Estimates, from a fitted model

For each compound: ML-estimated lattice parameter c [ångströms]; ML-estimated Debye θ [K]; ML-estimated mean atomic volume [Å³]; ML-estimated linear thermal expansivity [ppm/K]
GeS6SrTe (P312, No. 149) is 6.42, 242, 24.8, 14.2
Mn2PrGe2 (I4/mmm, No. 139) is 10.83, 335, 18.53, 15.1
Co6Sn5B2 (P-62m, No. 189) is 5.32, 375, 14.04, 11.8
Li3RbGeO4 (I4_1/a, No. 88) is 8.15, 424, 12.62, 19.8
K2TiCu2Se4 (P42/mcm) is 13.03, 214, 24.4, 22.0
In3.89C2.68N0.32 (R-3m, No. 166) is 24.59, 296, 16.97, 12.6
BaW0.6Cr0.4O4 (I4_1/a, No. 88) is 13.12, 269, 16.18, 12.0
KBaPdH3 (P63/mmc) is 8.15, 231, 18.80, 21.4